Estimated by a model fitted to DFT

Formula, Theory, Work of interfacial separation [J m-2]
hexagonal LaGa2 (0001) deposited on cubic DyH2 (110), ML-estimated r2SCAN+rVV10, 1.61
I4/mcm Hf2Ge(112) on Pm-3m ThTe(111), ML-estimated r2SCAN+rVV10, 3.02
Pnnm FeSe2(010) on P42/mnm SnO2(101), ML-estimated r2SCAN+rVV10, 1.35
orthorhombic TiSi (001) deposited on W (110) (Im-3m), ML-estimated r2SCAN+rVV10, 3.98
tetragonal Na2HgO2 (001) deposited on cubic SiC2N4 (100), ML-estimated r2SCAN+rVV10, 0.34
cubic GaAs (111)B deposited on trigonal AgScSe2 (10-10), ML-estimated r2SCAN+rVV10, 0.8
hexagonal YGa2 (10-11) deposited on cubic YP (100), ML-estimated r2SCAN+rVV10, 1.46
cubic Ra (110) deposited on tetragonal V8N (100), ML-estimated r2SCAN+rVV10, 1.67
P-3m1 Ta2C(01-11) on Fm-3m Ir(100), ML-estimated r2SCAN+rVV10, 5.41
I-42d CuBSe2(101) on Cmce BaSiN2(010), ML-estimated r2SCAN+rVV10, 0.57
Pnma YScO3(110) on R-3c GaF3(01-12), ML-estimated r2SCAN+rVV10, 1.83
cubic MgCu2 (110) deposited on tetragonal NbPd3 (001), ML-estimated r2SCAN+rVV10, 3.62
hexagonal YGa2 (10-11) deposited on hexagonal V2GaC (0001), ML-estimated r2SCAN+rVV10, 3.45
tetragonal ZnCN2 (100) deposited on orthorhombic Bi2GeO5 (110), ML-estimated r2SCAN+rVV10, 1.14
hexagonal Ti (10-10) deposited on hexagonal TaSi2 (10-10), ML-estimated r2SCAN+rVV10, 5.25
rhombohedral Pt2Te3 (0001) deposited on cubic ErMg (111), ML-estimated r2SCAN+rVV10, 2.33